Machine-learning estimates, not calculations

Crystal & Method & Remark & Work of separation [J/m²] \\
\hline
PdHg(110) [P4/mmm]/HfS2(0001) [P-3m1] junction & surrogate r2SCAN+rVV10 & this method failed a lab check: work of separation & 0.49 \\
NiSb(0001) [P63/mmc]/LaNbO4(110) [C2/c] junction & surrogate r2SCAN+rVV10 & this method failed a lab check: work of separation & 1.27 \\
Pnma Ir2Si(010) on P63/mmc Mg(0001) & surrogate r2SCAN+rVV10 & - & 3.3 \\
Th(110) [Fm-3m]/SrZrO3(001) [Pnma] junction & surrogate r2SCAN+rVV10 & this method failed a lab check: work of separation & 1.61 \\
Fe(110) [Im-3m]/ZnGa2O4(110) [Fd-3m] junction & surrogate r2SCAN+rVV10 & this method failed a lab check: work of separation & 2 \\
CaAg(111) [Cmcm]/Sr2SnS4(010) [Ama2] junction & surrogate r2SCAN+rVV10 & this method failed a lab check: work of separation & 1.04 \\
MnIr(112) [P4/mmm]/Al6Ge5(10-11) [R-3c] junction & surrogate r2SCAN+rVV10 & this method failed a lab check: work of separation & 3.26 \\
TiTe2(0001) [P-3m1]/Ni2B(101) [I4/mcm] junction & surrogate r2SCAN+rVV10 & - & 1.45 \\